amorphous Co49P31Nb20 oxide by ML-r2SCAN+rVV10 (remark: a learned potential made the glass) → Young's modulus 67 GPa
Sc (space group No. 225), isolated Ga solute atom by ML-DFT-r2SCAN → heat of solution from its element -1.3 eV
VIr contact to GaAs(100) by ML-DFT-r2SCAN → interface energy 1.2 J/m²
Cr₁₁OsSi₂₄ (chromium osmium silicide) (space group No. 1) by ML-DFT-r2SCAN → estimated band gap 0.0 eV
Ba₃Mn₂Cu₃O₁₁ (barium manganese copper oxide) (space group No. 162) by ML-DFT-r2SCAN → formation energy -1.9 eV/atom
Sn₈Tl₂YLaSe₁₂ (space group No. 141), (100) face by ML-r2SCAN+rVV10 → surface energy 0.3 J/m2
La2Ag3Zn (space group Pmm2) by ML-DFT-r2SCAN → formation energy -0.3 eV/atom
Pt with O in solid solution (650 K) by ML-DFT-r2SCAN → free energy of segregation to grain boundaries -0.5 eV
Sr₄AlNbO₈ (strontium aluminum niobium oxide) (space group No. 65), (010) face by ML-DFT-r2SCAN → ionization potential 3.7 eV
Ir₂Hf₄GeSi (space group No. 187) by ML-DFT-r2SCAN → plasma frequency 3.6 eV
GdAl3Cu8B4O20 (space group C2/c) by ML-r2SCAN+U → shear modulus 75 GPa
SrZn₁₆S₁₇ (strontium zinc sulfide) (space group No. 58), temperature: 300 by ML-DFT-r2SCAN → mean lattice thermal conductivity with one isotope of each element at 300 K by the Boltzmann equation in r2SCAN 5 W/(m K)